Estimates from a network trained on simulations for materials that may not exist (not simulated directly)

[ML-r²SCAN] tetragonal Ni2La5Ge [I4/mcm, tetragonal]: plasma frequency = 2.22 eV
[ML-HSE] orthorhombic SnPtZnCa [Cmc21, orthorhombic]: estimated band gap = 0.00 eV